Machine-learning estimates, not calculations

zinc-blende GaSb in F-43m, Cl on Sb's site next to a vacancy of Ga
functional: ML-predicted DFT-HSE06
binding energy (positive if they attract) (Cl_Sb(+1) + v_Ga(-2) → Cl_Sb–v_Ga(-1)): 2.01 eV

sinoite (Si2N2O), V(O)–Cd(Si)
functional: ML-estimated DFT-HSE06
binding energy (positive if they attract) (Cd_Si(-1) + v_O(+2) → Cd_Si–v_O(+1)): 3.4 eV

Si, Cu(i)–Fe(Si)
functional: ML-predicted DFT-HSE06
binding energy (positive if they attract) (Fermi level at mid-gap): 0.43 eV

GaN, O(i)–Mn(Ga)
functional: ML-DFT-HSE06
binding energy (positive if they attract) (Mn_Ga(0) + O_i(0) → Mn_Ga–O_i(0)): 0.94 eV

hexagonal La2O3 in P-3m1, P on O's site next to a vacancy of La
functional: ML-estimated DFT-HSE06
binding energy (positive if they attract) (Fermi level at the conduction band's bottom): 0.2 eV

baddeleyite-type HfO2, Cu(i)–C(Hf)
functional: surrogate DFT-HSE06
binding energy (positive if they attract) (C_Hf(+1) + Cu_i(+2) → C_Hf–Cu_i(+3)): 1.49 eV

C in Fd-3m, P on C's site next to interstitial O
functional: ML-estimated DFT-HSE06
binding energy (positive if they attract) (Fermi level at the conduction band's bottom): 2.75 eV

alpha-Al2O3 in R-3c, Br on O's site next to Hf on Al's site
functional: ML-predicted DFT-HSE06
binding energy (positive if they attract) (Br_O(-1) + Hf_Al(0) → Br_O–Hf_Al(-1)): 1.7 eV

c-In2O3, F(i)–Sb(In)
functional: surrogate DFT-HSE06
binding energy (positive if they attract) (Sb_In(+2) + F_i(0) → Sb_In–F_i(+2)): 0.02 eV

m-ZrO2, Sr(Zr)–Na(Zr)
functional: ML-estimated DFT-HSE06
binding energy (positive if they attract) (between neutral defects): 1.85 eV

MgO, Sc(Mg)–Sb(Mg)
functional: estimated DFT-HSE06
binding energy (positive if they attract) (Sb_Mg(+2) + Sc_Mg(+1) → Sb_Mg–Sc_Mg(+3)): -0.78 eV

2H-MoS2 in P63/mmc, Li(i)–Ti(Mo)
functional: ML-DFT-HSE06
binding energy (positive if they attract) (Ti_Mo(-1) + Li_i(+1) → Ti_Mo–Li_i(0)): 0.48 eV

4H-SiC in P63mc, F on C's site next to interstitial vanadium (V, which isn't a vacancy)
functional: surrogate DFT-HSE06
binding energy (positive if they attract) (Fermi level at the conduction band's bottom): 2.61 eV

anatase (TiO2), W(Ti)–C(O)
functional: ML-estimated DFT-HSE06
binding energy (positive if they attract) (C_O(+4) + W_Ti(+2) → C_O–W_Ti(+6)): -0.39 eV

bixbyite Y2O3, Ni(i)–P(O)
functional: estimated DFT-HSE06
binding energy (positive if they attract) (P_O(+1) + Ni_i(+1) → P_O–Ni_i(+2)): 0.74 eV

α-quartz SiO2 in P3221, Sb on Si's site next to interstitial Cu
functional: ML-predicted DFT-HSE06
binding energy (positive if they attract) (between neutral defects): 3.88 eV

antiferrodistortive TiSrO3, Ni(i)–In(Sr)
functional: ML-DFT-HSE06
binding energy (positive if they attract) (In_Sr(+1) + Ni_i(+1) → In_Sr–Ni_i(+2)): 0.26 eV

wurtzite AlN in P63mc, Mo on Al's site next to Sc on Al's site
functional: ML-DFT-HSE06
binding energy (positive if they attract) (Mo_Al(-2) + Sc_Al(0) → Mo_Al–Sc_Al(-2)): 0.45 eV

β-Ga2O3 in C2/m, Sb on Ga's site next to interstitial N
functional: ML-DFT-HSE06
binding energy (positive if they attract) (Sb_Ga(+2) + N_i(-1) → Sb_Ga–N_i(+1)): 1.32 eV

beta-Si3N4 in P63/m, Se(N)–Fe(Si)
functional: ML-predicted DFT-HSE06
binding energy (positive if they attract) (Fermi level at mid-gap): 1.17 eV

wurtzite ZnO in P63mc, In on Zn's site next to Re on Zn's site
functional: ML-predicted DFT-HSE06
binding energy (positive if they attract) (between neutral defects): -0.42 eV

CdTe, Cu(Cd)–C(Te)
functional: ML-DFT-HSE06
binding energy (positive if they attract) (C_Te(0) + Cu_Cd(0) + h⁺ → C_Te–Cu_Cd(+1)): 0.52 eV

zinc-blende GaP in F-43m, Re on Ga's site next to interstitial Cl
functional: ML-estimated DFT-HSE06
binding energy (positive if they attract) (between neutral defects): 0.94 eV

zinc-blende InP in F-43m, In on P's site next to Y on In's site
functional: ML-estimated DFT-HSE06
binding energy (positive if they attract) (In_P(+1) + Y_In(0) → In_P–Y_In(+1)): 0.2 eV

ZrHfO4 in Pc, H(i)–Ge(Zr), ordered alloy structure
functional: estimated DFT-HSE06
binding energy (positive if they attract) (Ge_Zr(0) + H_i(+1) → Ge_Zr–H_i(+1)): 0.41 eV

ZnGaInO4 in P2/m, V(In)–Hf(Zn), ordered alloy structure
functional: ML-DFT-HSE06
binding energy (positive if they attract) (Hf_Zn(+2) + v_In(0) → Hf_Zn–v_In(+2)): 0.24 eV

α-quartz GeO2 in P3121, Fe(i)–Cu(Ge)
functional: ML-predicted DFT-HSE06
binding energy (positive if they attract) (Cu_Ge(-1) + Fe_i(+1) → Cu_Ge–Fe_i(0)): 3.13 eV

GaAs, Cl(i)–B(Ga)
functional: ML-estimated DFT-HSE06
binding energy (positive if they attract) (between neutral defects): 0.43 eV